Surrogate-model predictions

When Hf₅Ge₃(101̄0) (P6₃/mcm) on top of ThNi₂(101̄1) (P6/mmm) is calculated with surrogate r2SCAN+rVV10, the work per unit area to separate the interface into two free surfaces is 3.5 J/m^2.

We ran surrogate r2SCAN+rVV10 on TaVO₅(100) (Pnma) on top of hafnium oxide (001) (P4₂/nmc) and found that its work per unit area to separate the interface into two free surfaces is 0.4 J/m^2.

When vanadium monoboride (010) (Cmcm) on top of SrMg(100) (Pm3̄m) is calculated with surrogate r2SCAN+rVV10, the work per unit area to separate the interface into two free surfaces is 2.7 J/m^2.

When tin(110) (I4₁/amd) on top of YIr₂(110) (Fd3̄m) is calculated with surrogate r2SCAN+rVV10, the work per unit area to separate the interface into two free surfaces is 3.1 J/m^2.

We ran surrogate r2SCAN+rVV10 on Sc₅Si₃(0001) (P6₃/mcm) on top of cobalt disilicide (111) (Fm3̄m) and found that its work per unit area to separate the interface into two free surfaces is 3.3 J/m^2.

When TaNi₃(100) (Pmmn) on top of trinickel boride (001) (Pnma) is calculated with surrogate r2SCAN+rVV10, the work per unit area to separate the interface into two free surfaces is 5.2 J/m^2.

When Fm-3m ZrN(100) on I4/mmm TiGa3(101) is calculated with surrogate r2SCAN+rVV10, the work per unit area to separate the interface into two free surfaces is 1.9 J/m^2.

We ran surrogate r2SCAN+rVV10 on P21/m TaSe3(001) on Pm-3m Na3OCl(110) (remark: this method failed a lab check: work of separation) and found that its work per unit area to separate the interface into two free surfaces is 0.5 J/m^2.